Machine-learning estimates, not calculations

| Crystal | Theory | Work of interfacial separation [J/m²] |
|---|---|---|
| film of MgCu2-type HfMo2 (100) on tetragonal TaP (001) | estimated r2SCAN+rVV10 | 5.23 |
| film of rhombohedral SmSI (0001) on orthorhombic Sr2PdO3 (001) | estimated r2SCAN+rVV10 | 0.37 |